Estimated by a model fitted to DFT

When the tetragonal Ni₂B(110)/orthorhombic MoO₃(100) interface is calculated with ML-predicted r2SCAN+rVV10 (remark: this method failed a lab check: work of separation), the work of separation (WoS) is 1.72 J/m². When the monoclinic HgCdO₂(100)/orthorhombic AlInN₂(110) [wurtzite (10-10)] interface is calculated with ML-predicted r2SCAN+rVV10, the work of separation (WoS) is 1.48 J/m². We ran ML-predicted r2SCAN+rVV10 on Rh(001) on Nb-ended Nb2AlC(0001) (211 MAX structure) (remark: this method has passed no lab check, and failed one on pairs that react) and found that its interfacial cleavage energy is 6.5 J/m². We ran ML-predicted r2SCAN+rVV10 on Im-3m V(110) on R-3m KPrO2(10-14) (remark: this method failed a lab check: work of separation) and found that its work of separation (WoS) is 1 J/m².